Estimates, from a fitted model

For each compound: ML-estimated electron work function [eV]; ML-estimated thermal conductivity κ [W/m·K]; ML-estimated bulk modulus B [gigapascals]; ML-estimated formation enthalpy [eV/atom]; ML-estimated average volume per atom [Å³ per atom]
Sc₀.₈Y₀.₂, 3.38, 13, 52, -0.13, 26.4
Co₃Te₄, 4.92, 2.6, 73, -0.19, 20.0
CuSr, 2.66, 50, 23.6, -0.06, 31.3
FeNiO2 (R-3m), 4.56, 13, 162, -1.4, 10.02
AlAu₂Mn₂, 4.50, 18, 112, -0.29, 16.30
BO₂, 5.66, 11, 15.8, -2.0, 12.29
Tm₀.₂Sm₀.₈ (R-3m, #166), 2.84, 7.6, 39.2, -0.05, 32.4
La₀.₄₇Sr₀.₅₃B₆, 2.63, 39, 170, -0.46, 10.07
Nb₀.₉₅As₀.₀₅, 4.25, 19, 183, -0.08, 17.84
Sr₀.₉₃La₀.₀₇B₆, 3.00, 21, 163, -0.47, 10.65
MgO₂Pd, 5.04, 25, 152, -1.8, 10.78
Y3Cr7 (Pnma), 3.20, 5.1, 85, 0.08, 17.62
CePt₃B₀.₄₇Si₀.₅₃, 4.05, 13, 153, -1.0, 16.80
BaZn₆, 3.53, 20, 57, -0.22, 19.26
Ce₀.₇₅Lu₀.₂₅B₆, 2.71, 38, 175, -0.53, 9.96
PdCoS2, 5.13, 45, 123, -0.48, 15.62
BrCa₂H₃, 3.34, 3.5, 40.3, -1.1, 15.45
LaSi₆, 4.13, 5.5, 92, -0.20, 20.0
BiO₄Pt₂, 4.80, 7.9, 189, -0.8, 12.98
As₂Ni₂Rb, 1.24, 13, 39.9, -0.44, 21.3
BaTe₆ (Pm-3m, #221), 4.67, 4.6, 23.3, -0.54, 35.8